Within ML-r2SCAN+rVV10 with HSE06 band edges, tetragonal WO3(001) on top of monoclinic BiScO3(010) is found to have a valence band lineup (WO3 measured from BiScO3) of -1.05 eV.

the Mg2Au–H-terminated diamond(111) interface was studied in ML-r2SCAN meta-GGA, where its energy per unit interface area equals -0.14 J m-2.

Within ML-r2SCAN meta-GGA, Ta with Cr in solid solution (650 K) is found to have a grain-boundary segregation free energy ΔG_seg of -0.62 eV.

Within ML-vdW-DF-cx, the (001) Co7SiSe10 surface in Pm is found to have a work function φ of 5.30 eV.